Machine-learning estimates, not calculations

ML-r2SCAN+rVV10 run on SrCuAs (11-20) with a Ba4As2O (110) overlayer finished: separation work = 0.8 J/m²
ML-r2SCAN+rVV10 run on PdSi (101) with a Zr2Si (101) overlayer finished: separation work = 3.3 J/m²